Approximate values from a learned model (not first-principles results)

ML-r2SCAN+rVV10 with HSE06 band edges run on CaCl2(010) [Pnnm] deposited on Nb2O5(100) [C2/c] finished: ΔEv (film relative to the substrate) = 0.9 eV
ML-r2SCAN+rVV10 with HSE06 band edges run on Ca4Bi2O(001) [I4/mmm] deposited on PtS(110) [P4_2/mmc] finished: ΔEv (film relative to the substrate) = 0.9 eV
ML-r2SCAN+rVV10 with HSE06 band edges run on CaCl2(100) [Pnnm] deposited on SiB3(110) [Imma] finished: ΔEv (film relative to the substrate) = -3.1 eV
ML-r2SCAN+rVV10 with HSE06 band edges run on NdRhO3(100) [Pnma] deposited on AgScSe2(10-12) [P-3m1], fit 4 (remark: 4f levels left out) finished: ΔEv (film relative to the substrate) = -0.9 eV
ML-r2SCAN+rVV10 with HSE06 band edges run on Fm-3m PbS(100) on F-43m ZnSe(111)B, fit 2 finished: ΔEv (film relative to the substrate) = 0.6 eV
ML-r2SCAN+rVV10 with HSE06 band edges run on K2PtCl4(201) [P4/mmm] deposited on HfS2(0001) [P-3m1] finished: ΔEv (film relative to the substrate) = 0.4 eV
ML-r2SCAN+rVV10 with HSE06 band edges run on P63/mmc Li3P(0001) on I4mm BaSrTi2O6(100) [perovskite (110)] finished: ΔEv (film relative to the substrate) = 2.9 eV
ML-r2SCAN+rVV10 with HSE06 band edges run on Fm-3m NaCl(110) on P-4m2 AlGaAs2(100) [zincblende (110)], fit 4 finished: ΔEv (film relative to the substrate) = -4.4 eV
ML-r2SCAN+rVV10 with HSE06 band edges run on Ga2O3(100) [C2/m] deposited on BaAu2P4(001) [Fddd] finished: ΔEv (film relative to the substrate) = -3.3 eV
ML-r2SCAN+rVV10 with HSE06 band edges run on P-3m1 SrMg2N2(0001) on Fm-3m Na2S(110) finished: ΔEv (film relative to the substrate) = 1.6 eV
ML-r2SCAN+rVV10 with HSE06 band edges run on Pnnm OsP2(010) on R-3m NaHoS2(0001) (remark: 4f levels left out) finished: ΔEv (film relative to the substrate) = -1.0 eV
ML-r2SCAN+rVV10 with HSE06 band edges run on Bi2OS2(001) [P4/nmm] deposited on K2PtS2(011) [Immm] finished: ΔEv (film relative to the substrate) = -0.7 eV
ML-r2SCAN+rVV10 with HSE06 band edges run on KH(100) [Fm-3m] deposited on Ge(100) [Fd-3m] finished: ΔEv (film relative to the substrate) = -2.8 eV
ML-r2SCAN+rVV10 with HSE06 band edges run on SiO2(100) [I-42d] deposited on CaTe(100) [Fm-3m] finished: ΔEv (film relative to the substrate) = -4.2 eV
ML-r2SCAN+rVV10 with HSE06 band edges run on BeTe(110) [F-43m] deposited on Zn2SnO4(001) [Imma] [spinel (100)] finished: ΔEv (film relative to the substrate) = 2.5 eV
ML-r2SCAN+rVV10 with HSE06 band edges run on MgS(100) [Fm-3m] deposited on GeF2(100) [P2_12_12_1] finished: ΔEv (film relative to the substrate) = 1.2 eV
ML-r2SCAN+rVV10 with HSE06 band edges run on Ba2ZnBi2(010) [Ibam] deposited on NbFeSb(110) [F-43m] finished: ΔEv (film relative to the substrate) = 0.5 eV
ML-r2SCAN+rVV10 with HSE06 band edges run on Fm-3m Cs2PtCl6(100) on F-43m AlSb(110) finished: ΔEv (film relative to the substrate) = -2.0 eV
ML-r2SCAN+rVV10 with HSE06 band edges run on Mg2GeO4(110) [Fd-3m] deposited on Al2O3(01-12) [R-3c], fit 2 finished: ΔEv (film relative to the substrate) = -0.1 eV
ML-r2SCAN+rVV10 with HSE06 band edges run on Ca3SiO(100) [Pnma] deposited on CdS(110) [F-43m] finished: ΔEv (film relative to the substrate) = 2.1 eV
ML-r2SCAN+rVV10 with HSE06 band edges run on K2Te(110) [Fm-3m] deposited on CuGaS2(101) [I-42d] finished: ΔEv (film relative to the substrate) = -0.5 eV
ML-r2SCAN+rVV10 with HSE06 band edges run on KLaTe2(01-12) [R-3m] deposited on MoSe2(0001) [P6_3/mmc] finished: ΔEv (film relative to the substrate) = 0.1 eV
ML-r2SCAN+rVV10 with HSE06 band edges run on CaAl4O7(110) [C2/c] deposited on MoO3(100) [Pnma] finished: ΔEv (film relative to the substrate) = 1.9 eV
ML-r2SCAN+rVV10 with HSE06 band edges run on CuBr(100) [F-43m] deposited on SrGd2O4(001) [Pnma] (remark: 4f levels left out) finished: ΔEv (film relative to the substrate) = 1.8 eV